β-Al1.5In0.5O3/β-In0.25Ga1.75O3 on β-Al0.5Ga1.5O3(010) was studied in an ML model of a dielectric-dependent hybrid with spin–orbit coupling (remark: this method failed a lab check), where its band offset VBM(β-Al1.5In0.5O3) − VBM(β-In0.25Ga1.75O3) equals -0.19 eV.
Within an ML model of a dielectric-dependent hybrid with spin–orbit coupling, LaScO3/SrHfO3 on Ba0.5Pb0.5Zr0.25Sn0.75O3(001) (remark: this method failed a lab check) is found to have a band offset VBM(LaScO3) − VBM(SrHfO3) of 0.53 eV.
the β-AlIn0.25Ga0.75O3/β-Al0.25In0.5Ga1.25O3 interface, pseudomorphic on β-Ga2O3(010) was studied in an ML model of a dielectric-dependent hybrid with spin–orbit coupling (remark: this method failed a lab check), where its band offset VBM(β-AlIn0.25Ga0.75O3) − VBM(β-Al0.25In0.5Ga1.25O3) equals -0.22 eV.
Within an ML model of a dielectric-dependent hybrid with spin–orbit coupling, the LaSc0.75Y0.25O3/NaTa0.5Nb0.5O3 interface, pseudomorphic on LaSc0.5In0.5O3(001) (remark: this method failed a lab check) is found to have a band offset VBM(LaSc0.75Y0.25O3) − VBM(NaTa0.5Nb0.5O3) of -0.21 eV.
Within an ML model of a dielectric-dependent hybrid with spin–orbit coupling, the BaSn0.75Ti0.25O3/KTa0.75Nb0.25O3 interface, pseudomorphic on LaInO3(001) (remark: this method failed a lab check) is found to have a band offset VBM(BaSn0.75Ti0.25O3) − VBM(KTa0.75Nb0.25O3) of -0.31 eV.
the LaYO3/LaSc0.5In0.5O3 interface, pseudomorphic on PrScO3(001) was studied in an ML model of a dielectric-dependent hybrid with spin–orbit coupling (remark: this method failed a lab check), where its band offset VBM(LaYO3) − VBM(LaSc0.5In0.5O3) equals -0.05 eV.
Within an ML model of a dielectric-dependent hybrid with spin–orbit coupling, the KTa0.5Sb0.5O3/NaTa0.5Sb0.5O3 interface, pseudomorphic on Ba0.5Pb0.5TiO3(001) (remark: this method failed a lab check) is found to have a band offset VBM(KTa0.5Sb0.5O3) − VBM(NaTa0.5Sb0.5O3) of -0.04 eV.
Within an ML model of a dielectric-dependent hybrid with spin–orbit coupling, the β-Al1.25In0.5Ga0.25O3/β-Al1.25In0.25Ga0.5O3 interface, pseudomorphic on β-Al0.75In0.25GaO3(−201) (remark: this method failed a lab check) is found to have a band offset VBM(β-Al1.25In0.5Ga0.25O3) − VBM(β-Al1.25In0.25Ga0.5O3) of 0.25 eV.
Within an ML model of a dielectric-dependent hybrid with spin–orbit coupling, β-AlIn0.25Ga0.75O3/β-Al1.5In0.25Ga0.25O3 on β-Al0.5Ga1.5O3(001) (remark: this method failed a lab check) is found to have a band offset VBM(β-AlIn0.25Ga0.75O3) − VBM(β-Al1.5In0.25Ga0.25O3) of 0.17 eV.
Within an ML model of a dielectric-dependent hybrid with spin–orbit coupling, the PbSnO3/BiGa0.5In0.5O3 interface, pseudomorphic on KNbO3(001) (remark: this method failed a lab check) is found to have a band offset VBM(PbSnO3) − VBM(BiGa0.5In0.5O3) of -0.35 eV.
Within an ML model of a dielectric-dependent hybrid with spin–orbit coupling, the β-Al1.25Ga0.75O3/β-Ga2O3 interface, pseudomorphic on β-Al0.25Ga1.75O3(−201) (remark: this method failed a lab check) is found to have a band offset VBM(β-Al1.25Ga0.75O3) − VBM(β-Ga2O3) of -0.27 eV.
Within an ML model of a dielectric-dependent hybrid with spin–orbit coupling, the β-Al1.5In0.5O3/β-In0.5Ga1.5O3 interface, pseudomorphic on β-In0.25Ga1.75O3(001) (remark: this method failed a lab check) is found to have a band offset VBM(β-Al1.5In0.5O3) − VBM(β-In0.5Ga1.5O3) of -0.37 eV.
Within an ML model of a dielectric-dependent hybrid with spin–orbit coupling, the Sr0.5Ca0.5Hf0.25Ti0.75O3/PbTiO3 interface, pseudomorphic on SrTiO3(001) (remark: this method failed a lab check) is found to have a band offset VBM(Sr0.5Ca0.5Hf0.25Ti0.75O3) − VBM(PbTiO3) of -1.28 eV.
KTa0.75Sb0.25O3/La0.5Y0.5GaO3 on PrScO3(001) was studied in an ML model of a dielectric-dependent hybrid with spin–orbit coupling (remark: this method failed a lab check), where its band offset VBM(KTa0.75Sb0.25O3) − VBM(La0.5Y0.5GaO3) equals -0.17 eV.
the Sr0.5Pb0.5TiO3/BaTiO3 interface, pseudomorphic on GdScO3(001) was studied in an ML model of a dielectric-dependent hybrid with spin–orbit coupling (remark: this method failed a lab check), where its band offset VBM(Sr0.5Pb0.5TiO3) − VBM(BaTiO3) equals 0.75 eV.
Within an ML model of a dielectric-dependent hybrid with spin–orbit coupling, the PbGeO3/Ca0.5Pb0.5HfO3 interface, pseudomorphic on LaInO3(001) (remark: this method failed a lab check) is found to have a band offset VBM(PbGeO3) − VBM(Ca0.5Pb0.5HfO3) of -0.16 eV.
Within an ML model of a dielectric-dependent hybrid with spin–orbit coupling, NaTa0.5Sb0.5O3/Ba0.5Sr0.5TiO3 on PbTiO3(001) (remark: this method failed a lab check) is found to have a band offset VBM(NaTa0.5Sb0.5O3) − VBM(Ba0.5Sr0.5TiO3) of -0.86 eV.
the Sr0.5Pb0.5Zr0.5Sn0.5O3/PbHf0.25Ge0.75O3 interface, pseudomorphic on SrZrO3(001) was studied in an ML model of a dielectric-dependent hybrid with spin–orbit coupling (remark: this method failed a lab check), where its band offset VBM(Sr0.5Pb0.5Zr0.5Sn0.5O3) − VBM(PbHf0.25Ge0.75O3) equals -0.18 eV.
the LaYO3/PbHf0.25Ti0.75O3 interface, pseudomorphic on PbSnO3(001) was studied in an ML model of a dielectric-dependent hybrid with spin–orbit coupling (remark: this method failed a lab check), where its band offset VBM(LaYO3) − VBM(PbHf0.25Ti0.75O3) equals -1.01 eV.
the β-In0.5Ga1.5O3/β-AlGaO3 interface, pseudomorphic on β-Al1.5In0.5O3(001) was studied in an ML model of a dielectric-dependent hybrid with spin–orbit coupling (remark: this method failed a lab check), where its band offset VBM(β-In0.5Ga1.5O3) − VBM(β-AlGaO3) equals 0.23 eV.
Within an ML model of a dielectric-dependent hybrid with spin–orbit coupling, the β-AlGaO3/β-AlIn0.25Ga0.75O3 interface, pseudomorphic on β-Ga2O3(010) (remark: this method failed a lab check) is found to have a band offset VBM(β-AlGaO3) − VBM(β-AlIn0.25Ga0.75O3) of 0.08 eV.
Within an ML model of a dielectric-dependent hybrid with spin–orbit coupling, the BaTiO3/PbZrO3 interface, pseudomorphic on BaHf0.75Ti0.25O3(001) (remark: this method failed a lab check) is found to have a band offset VBM(BaTiO3) − VBM(PbZrO3) of -0.44 eV.
Within an ML model of a dielectric-dependent hybrid with spin–orbit coupling, K0.5Na0.5Ta0.5Nb0.5O3/BaTiO3 on KNbO3(001) (remark: this method failed a lab check) is found to have a band offset VBM(K0.5Na0.5Ta0.5Nb0.5O3) − VBM(BaTiO3) of -0.25 eV.
β-In0.25Ga1.75O3/β-Al0.25In0.5Ga1.25O3 on β-Al0.75In0.25GaO3(−201) was studied in an ML model of a dielectric-dependent hybrid with spin–orbit coupling (remark: this method failed a lab check), where its band offset VBM(β-In0.25Ga1.75O3) − VBM(β-Al0.25In0.5Ga1.25O3) equals -0.24 eV.